Estimates for ideal, clean interfaces

crystal; functional; remark; result
ScVO₄(100) (I4₁/amd)/Mg₂Si(110) (Fm3̄m) interface; ML-predicted r2SCAN+rVV10; -; work of separation per unit area 1.34 J m⁻²
Zr₃Te(110) (I4̄)/KZnF₃(110) (Pm3̄m) interface; ML-predicted r2SCAN+rVV10; this method failed a lab check: work of separation; work of separation per unit area 2.15 J m⁻²
Y₂C(0001) (R3̄m)/HfSi₂(010) (Cmcm) interface; ML-predicted r2SCAN+rVV10; -; work of separation per unit area 3.46 J m⁻²
Co₂FeSi(110) (Fm3̄m)/Sr₃SnO(100) (Pm3̄m) interface; ML-predicted r2SCAN+rVV10; -; work of separation per unit area 2.09 J m⁻²
TmN(100) (Fm3̄m)/SiC(110) (F4̄3m) interface; ML-predicted r2SCAN+rVV10; -; work of separation per unit area 1.72 J m⁻²
VB(010) (Cmcm)/AgAlTe₂(103) (I4̄2d) interface; ML-predicted r2SCAN+rVV10; this method failed a lab check: work of separation; work of separation per unit area 2.23 J m⁻²
Nb₃Sn(100) (Pm3̄n)/Hf₂Te(001) (C2/m) interface; ML-predicted r2SCAN+rVV10; -; work of separation per unit area 1.89 J m⁻²
Ta₃Al₂C(100) (P4₁32)/Cu₃Al(001) (Pmmn) interface; ML-predicted r2SCAN+rVV10; -; work of separation per unit area 3.37 J m⁻²
Au(100) (Fm3̄m)/Ti(101̄0) (P6₃/mmc) interface; ML-predicted r2SCAN+rVV10; -; work of separation per unit area 4.14 J m⁻²
SiC(110) (F4̄3m)/CsH(100) (Fm3̄m) interface; ML-predicted r2SCAN+rVV10; -; work of separation per unit area 1.29 J m⁻²
CdSe(112̄0) (P6₃mc)/BaO₂H₂(001) (P2₁/c) interface; ML-predicted r2SCAN+rVV10; -; work of separation per unit area 0.66 J m⁻²
NbGe₂(101̄1) (P6₂22)/MoO₂(100) (P4₂/mnm) interface; ML-predicted r2SCAN+rVV10; -; work of separation per unit area 1.4 J m⁻²
Pm-3m ScPd3(110) on Im-3m Li(100); ML-predicted r2SCAN+rVV10; -; work of separation per unit area 2.78 J m⁻²
Rh(111)/WSi₂(001); ML-predicted r2SCAN+rVV10; this method has passed no lab check, and failed one on pairs that react; interface separation energy 5.09 J m⁻²
Nb(111) (Im3̄m)/KTbS₂(0001) (R3̄m) interface; ML-predicted r2SCAN+rVV10; this method failed a lab check: work of separation; work of separation per unit area 0.57 J m⁻²
P63/mmc TaS2(0001) on P63/m Nb3S4(11-20); ML-predicted r2SCAN+rVV10; -; work of separation per unit area 0.52 J m⁻²
Pnnm CuSe2(010) on Pnma Cr3C2(001); ML-predicted r2SCAN+rVV10; -; work of separation per unit area 2.86 J m⁻²
Ni₃C(011̄2) (R3̄c)/Cr₂AlC(0001) (P6₃/mmc) interface; ML-predicted r2SCAN+rVV10; -; work of separation per unit area 4.8 J m⁻²
Yb(100) (Fm3̄m)/BN(0001) (P6₃/mmc) interface; ML-predicted r2SCAN+rVV10; this method failed a lab check: work of separation; work of separation per unit area 0.62 J m⁻²
Bi₂O₂Se(103) (I4/mmm)/KLuS₂(101̄4) (R3̄m) interface; ML-predicted r2SCAN+rVV10; -; work of separation per unit area 1.02 J m⁻²
NbAs(001) (I4₁md)/Nb₃Se₄(101̄0) (P6₃/m) interface; ML-predicted r2SCAN+rVV10; -; work of separation per unit area 2.68 J m⁻²
LaGa₂(0001) (P6/mmm)/AuI(001) (P4₂/ncm) interface; ML-predicted r2SCAN+rVV10; this method failed a lab check: work of separation; work of separation per unit area 2.33 J m⁻²
Cu₃Al(100) (Pmmn)/Ca(111) (Fm3̄m) interface; ML-predicted r2SCAN+rVV10; -; work of separation per unit area 2.12 J m⁻²
Ni(100) (Fm3̄m)/Si(100) (Fd3̄m) interface; ML-predicted r2SCAN+rVV10; this method failed a lab check: work of separation; work of separation per unit area 3.8 J m⁻²
NiGe(001) (Pnma)/TiSi(210) (Pnma) interface; ML-predicted r2SCAN+rVV10; -; work of separation per unit area 2.3 J m⁻²
Zr(101̄1) (P6₃/mmc)/Ni₃P(100) (I4̄) interface; ML-predicted r2SCAN+rVV10; -; work of separation per unit area 4.57 J m⁻²
ScGe₂(010) (Cmcm)/LaZn₅(101̄0) (P6/mmm) interface; ML-predicted r2SCAN+rVV10; -; work of separation per unit area 2.75 J m⁻²
WP₂(010) (Cmc2₁)/CaZn₂As₂(101̄1) (P3̄m1) interface; ML-predicted r2SCAN+rVV10; this method failed a lab check: work of separation; work of separation per unit area 0.74 J m⁻²
CoAl(110) on ScPO4(100) (zircon structure); ML-predicted r2SCAN+rVV10; this method failed a lab check: a work of adhesion's change between two substrates; interface separation energy 0.62 J m⁻²
Sc₂C(011̄1) (P3̄m1)/ZnSiO₃(110) (C2/c) interface; ML-predicted r2SCAN+rVV10; this method failed a lab check: work of separation; work of separation per unit area 2.32 J m⁻²
InN(0001)B (P6₃mc)/YVO₄(100) (I4₁/amd) interface; ML-predicted r2SCAN+rVV10; -; work of separation per unit area 1.41 J m⁻²
P-3m1 SrZn2As2(10-11) on P-3m1 MgI2(01-11); ML-predicted r2SCAN+rVV10; -; work of separation per unit area 0.51 J m⁻²